Machine-learning estimates, not calculations

P42/mnm TaO2(110) on C2/m Ca3V2O8(201) / estimated r2SCAN+rVV10 (remark: this method failed a lab check: work of separation) / work of separation: 1.25 J/m²
BaZnOS(110) covered by LaZn(110) / estimated r2SCAN+rVV10 (remark: this method failed a lab check: work of separation) / work of separation: 2.36 J/m²
P4/mcc NbTe4(100) on P21/m MoTe2(001) / estimated r2SCAN+rVV10 / work of separation: 0.33 J/m²
LiPb(10-11) covered by Ag2F(01-11) / estimated r2SCAN+rVV10 / work of separation: 2.27 J/m²
TiC(100) covered by Nb2C(201) / estimated r2SCAN+rVV10 / work of separation: 3.93 J/m²
Ni2In3(0001) covered by Cu(111) / estimated r2SCAN+rVV10 / work of separation: 2.3 J/m²
Sn(101) covered by Ta6S(100) / estimated r2SCAN+rVV10 / work of separation: 2.43 J/m²
Ba(110) on La2SiO5(−101) (X1 oxyorthosilicate structure) / estimated r2SCAN+rVV10 (remark: this method failed a lab check: a work of adhesion's change between two substrates) / work of separation: 0.7 J/m²
monoclinic MoO2(10-1) covered by PrB6(111) / estimated r2SCAN+rVV10 / work of separation: 1.79 J/m²
Er2O2Se(0001) covered by Cr5B3(112) / estimated r2SCAN+rVV10 (remark: this method failed a lab check: work of separation) / work of separation: 2.41 J/m²
CuGaSe2(101) covered by LaOF(100) / estimated r2SCAN+rVV10 / work of separation: 0.51 J/m²
CaMg2N2(10-11) covered by hexagonal NbN(10-10) / estimated r2SCAN+rVV10 (remark: this method failed a lab check: work of separation) / work of separation: 0.99 J/m²
Cu(110) covered by TmIn3(110) / estimated r2SCAN+rVV10 / work of separation: 2.58 J/m²
ZnF2(110) covered by Hf(10-10) / estimated r2SCAN+rVV10 (remark: this method failed a lab check: work of separation) / work of separation: 2.87 J/m²
CsH(100) covered by BaO(100) / estimated r2SCAN+rVV10 / work of separation: 0.25 J/m²
Co2FeAl(111) covered by RhSi(100) / estimated r2SCAN+rVV10 / work of separation: 3.98 J/m²
Ca(001)/Y2Si2O7(111) stack / estimated r2SCAN+rVV10 (remark: this method failed a lab check: a work of adhesion's change between two substrates) / work of separation: 1.2 J/m²
In(101) covered by FePd(101) / estimated r2SCAN+rVV10 / work of separation: 2.37 J/m²
ZrN(100) covered by LaZn(100) / estimated r2SCAN+rVV10 / work of separation: 2.13 J/m²
YFeO3(100) covered by TaON(100) / estimated r2SCAN+rVV10 / work of separation: 1.52 J/m²
Bi2MoO6(100) covered by Cu3Sn(001) / estimated r2SCAN+rVV10 (remark: this method failed a lab check: work of separation) / work of separation: 0.63 J/m²
MnPt(110) covered by Nb5Se4(110) / estimated r2SCAN+rVV10 / work of separation: 1.92 J/m²
Cd(10-11) covered by TaP(001) / estimated r2SCAN+rVV10 / work of separation: 2.84 J/m²
FeAl3Si2(100) covered by TbTe(100) / estimated r2SCAN+rVV10 / work of separation: 1.12 J/m²
P63/mcm Zr5Al3C(10-10) on R-3 CaSnO3(10-14) / estimated r2SCAN+rVV10 (remark: this method failed a lab check: work of separation) / work of separation: 2.47 J/m²
K2PtS2(001) covered by TiSi2(010) [Cmcm] / estimated r2SCAN+rVV10 (remark: this method failed a lab check: work of separation) / work of separation: 0.44 J/m²
Mo(110) on N-ended Ti3AlN(111) (antiperovskite structure) / estimated r2SCAN+rVV10 (remark: this method has passed no lab check, and failed one on pairs that react) / work of separation: 4.55 J/m²
Co2B(211) covered by HoHg(110) / estimated r2SCAN+rVV10 / work of separation: 3.11 J/m²
trigonal GeO2(10-11) covered by Te(10-10) / estimated r2SCAN+rVV10 / work of separation: 0.6 J/m²
CuPd(110)/B-ended MoB2(0001) stack / estimated r2SCAN+rVV10 (remark: this method has passed no lab check, and failed one on pairs that react) / work of separation: 3.58 J/m²
BaMoO3(100) covered by MoB(001) / estimated r2SCAN+rVV10 / work of separation: 2.42 J/m²
CuGaS2(103) covered by Zn(0001) / estimated r2SCAN+rVV10 (remark: this method failed a lab check: work of separation) / work of separation: 0.92 J/m²